Estimated by a model fitted to DFT

wurtzite ZnO (space group P63mc), complex of substitutional As on the O sublattice and a Mg_Zn substitution | ML-estimated HSE06 (remark: shallow levels aren't counted) | ε(+2/+1) above the valence band maximum 0.38 eV
beta-Ga2O3 (space group C2/m), extra Ga atom between lattice sites as a nearest neighbour of a single Ga interstitial | ML-predicted HSE06 | charge-conserving binding energy for Ga_i(+1) + Ga_i(+1) → Ga_i–Ga_i(+2) 0.38 eV